Estimated by a model fitted to DFT

[ML-r2SCAN+rVV10] cubic vanadium dihydride (111) on top of cubic LuRh2(111): ideal work of separation (W_sep) = 3.5 J/m²
[ML-r2SCAN+rVV10] Pnma Ca2Si(001) on Fd-3m Si(100): ideal work of separation (W_sep) = 2 J/m²
[ML-r2SCAN+rVV10] Cu3Au(111) on PbWO4(001) (scheelite structure) (remark: this method failed a lab check: a work of adhesion's change between two substrates): separation work = 0.7 J/m²
[ML-r2SCAN+rVV10] hcp erbium(10-10) on top of monoclinic Gd3BiO3(001) (remark: this method failed a lab check: work of separation): ideal work of separation (W_sep) = 2.2 J/m²
[ML-r2SCAN+rVV10] cubic LaPd3(100) on top of hexagonal molybdenum monocarbide (10-10): ideal work of separation (W_sep) = 4 J/m²
[ML-r2SCAN+rVV10] copper(111) on BaO-terminated barium stannate (001) (remark: this method failed a lab check: a work of adhesion's change between two substrates): separation work = 0.7 J/m²
[ML-r2SCAN+rVV10] P63/mmc Zr(0001) on P4/mmm CuAu(101): ideal work of separation (W_sep) = 3.7 J/m²
[ML-r2SCAN+rVV10] C2/m NbTe2(10-1) on Ibam V6Si5(010): ideal work of separation (W_sep) = 1.4 J/m²
[ML-r2SCAN+rVV10] tetragonal SrGa4(112) on top of tetragonal cadmium silicon arsenide (101) (remark: this method failed a lab check: work of separation): ideal work of separation (W_sep) = 0.9 J/m²
[ML-r2SCAN+rVV10] β′-TaRu(101) on top of AlB2-type yttrium disilicide (11-20): ideal work of separation (W_sep) = 3 J/m²
[ML-r2SCAN+rVV10] Fm-3m Rh(110) on P63/mmc PtSn(10-11): ideal work of separation (W_sep) = 3.7 J/m²
[ML-r2SCAN+rVV10] cerium(111) on corundum-structured alumina(0001) (remark: this method failed a lab check: a work of adhesion's change between two substrates): separation work = 2 J/m²
[ML-r2SCAN+rVV10] P63/mmc Be(0001) on Pnma LaLuO3(001) (remark: this method failed a lab check: work of separation): ideal work of separation (W_sep) = 1.7 J/m²
[ML-r2SCAN+rVV10] nickel monoaluminide (110) on α-cristobalite-structured silica(111) (remark: this method failed a lab check: a work of adhesion's change between two substrates): separation work = 0.8 J/m²
[ML-r2SCAN+rVV10] α-Ga(001) on top of hexagonal cobalt(0001): ideal work of separation (W_sep) = 3 J/m²
[ML-r2SCAN+rVV10] P4/nmm SnO(001) on R-3c InF3(11-20): ideal work of separation (W_sep) = 0.7 J/m²
[ML-r2SCAN+rVV10] L12 trinickel silicide (100) on top of hexagonal titanium(0001): ideal work of separation (W_sep) = 5.8 J/m²
[ML-r2SCAN+rVV10] hexagonal technetium(0001) on top of rock-salt terbium arsenide (100): ideal work of separation (W_sep) = 2.4 J/m²
[ML-r2SCAN+rVV10] B2 HoRh(100) on top of trigonal BaMg2Bi2(10-11) (remark: this method failed a lab check: work of separation): ideal work of separation (W_sep) = 1.9 J/m²
[ML-r2SCAN+rVV10] P63/mmc NiSb(10-11) on Pm-3m MgAg(110): ideal work of separation (W_sep) = 2 J/m²
[ML-r2SCAN+rVV10] CsCl-type SmRh(110) on top of D03 triiron aluminide (110): ideal work of separation (W_sep) = 3.1 J/m²
[ML-r2SCAN+rVV10] cubic potassium bromide (110) on top of rhombohedral RbNdSe2(10-14): ideal work of separation (W_sep) = 0.3 J/m²
[ML-r2SCAN+rVV10] hexagonal Ta2AlC(0001) on top of hexagonal palladium silicide (0001): ideal work of separation (W_sep) = 4.3 J/m²
[ML-r2SCAN+rVV10] K(110) on V-ended VB2(0001) (aluminium diboride structure) (remark: this method has passed no lab check, and failed one on pairs that react): separation work = 0.8 J/m²
[ML-r2SCAN+rVV10] hexagonal beryllium oxide (0001)A on top of monoclinic ditellurium pentoxide (001): ideal work of separation (W_sep) = 2 J/m²
[ML-r2SCAN+rVV10] I4/mcm Ni2B(101) on P42/mnm SnO2(100) (remark: this method failed a lab check: work of separation): ideal work of separation (W_sep) = 2.1 J/m²
[ML-r2SCAN+rVV10] Pm-3m ThRh3(100) on Pm-3m KMgF3(100) (remark: this method failed a lab check: work of separation): ideal work of separation (W_sep) = 1.1 J/m²
[ML-r2SCAN+rVV10] Pm-3n Nb3Sn(111) on Cmce Ga(001): ideal work of separation (W_sep) = 3.6 J/m²
[ML-r2SCAN+rVV10] cubic indium antimonide (100) on top of cubic sodium bromide (100): ideal work of separation (W_sep) = 0.2 J/m²
[ML-r2SCAN+rVV10] L12 CuAu3(111) on top of rhombohedral Bi4Se3(0001): ideal work of separation (W_sep) = 1 J/m²
[ML-r2SCAN+rVV10] body-centered tetragonal indium(110) on top of scheelite-type hafnium germanate (001) (remark: this method failed a lab check: work of separation): ideal work of separation (W_sep) = 0.5 J/m²
[ML-r2SCAN+rVV10] Fd-3m TiW(100) [bcc (100)] on Fm-3m NbC(100): ideal work of separation (W_sep) = 5.1 J/m²